Estimated by a model fitted to DFT

trigonal HfTe2(0001) on top of α-Ti3AlC2(0001) by surrogate r2SCAN+rVV10 → separation work 1.86 J m-2
hexagonal Hf2S(10-10) on top of rhombohedral CrI3(0001) by surrogate r2SCAN+rVV10 (remark: this method failed a lab check: work of separation) → separation work 0.72 J m-2
hexagonal GaS(0001) on top of hexagonal MoSe2(0001) by surrogate r2SCAN+rVV10 → separation work 0.26 J m-2
cubic TiC(100) on top of cubic NaF(100) by surrogate r2SCAN+rVV10 (remark: this method failed a lab check: work of separation) → separation work 0.33 J m-2